Every entry in this file is a machine-learned estimate of what the listed functional would return, not a calculated or measured result. Some random noise has been added.

In ML-HSE06, the neutral-pair binding energy (positive when the pair is more stable than its separate neutral parts) associated with substitutional B on the Si site paired with one Ni atom in place of a host Si atom at nearest-neighbour distance in silicon is about -0.2 eV.
Estimated total cluster binding energy for a vacancy decorated with two C and one As on adjacent substitutional sites in Si (Fd-3m) (remark: all defects neutral) (ML-HSE06): 2.3 eV.
Note on a pair of adjacent defects in SiGe comprising a single Ag interstitial and the Ni interstitial: defect binding energy (pair and separate parts all uncharged, positive means bound) with ML-HSE06 is about 0.9 eV.
The value we adopt for the ML-HSE06 capture energy (drop in energy on adding one neutral interstitial to the neutral cluster) of a single Ru interstitial bound to a vacancy with three Sb on neighbouring lattice sites in Si is about 2.1 eV.
The predicted binding energy (neutral pair relative to its separate neutral parts, positive if bound) for the Ta-on-Ge substitution as a nearest neighbour of a single Sc atom replacing Ge in SiGe (F-43m), using ML-HSE06, is about 1.3 eV.
If ML-HSE06 is used for an interstitial Au atom bound to a vacant site bordered by one S in substitutional positions in Ge (Fd-3m) (remark: all defects neutral), the resulting interstitial trapping energy is about 4.05 eV.
For reference, the ML-HSE06 pair binding energy (neutral charge states, negative if unbound) for Fe at an interstitial site adjacent to a single Ti interstitial in Ge (Fd-3m) is about 2.1 eV.
The value we adopt for the ML-HSE06 neutral binding energy (referenced to the two isolated neutral defects, positive if pairing is favoured) of SiGe, ordered as zinc blende (the real alloy is random) with C substituting for Si sitting right next to Fe substituting for Ge is 0.8 eV.
The ML-HSE06 value of the interstitial detachment energy (cost of moving the added interstitial far from the cluster, all species neutral) for one Cr atom in an interstitial position trapped by a monovacancy with two Be substituted in its first shell in silicon is about 1.98 eV.
ML-HSE06 | a complex of a single B interstitial and the Zn_i defect at nearest-neighbour separation in germanium | neutral binding energy (referenced to the two isolated neutral defects, positive if pairing is favoured) | 1.8 eV
With the ML-HSE06 functional, the total neutral-cluster binding energy for the SePV complex in Ge (Fd-3m) works out to 3.6 eV.
We consider a vacancy whose nearest neighbours include four Be in Si, for which the ML-HSE06 cluster binding energy (isolated neutral vacancy and dopants minus the neutral cluster) is 5.8 eV.
In the case of a monovacancy with one Ge and one Be substituted in its first shell in Si, the cluster binding energy (isolated neutral vacancy and dopants minus the neutral cluster) from ML-HSE06 is about 2.2 eV.
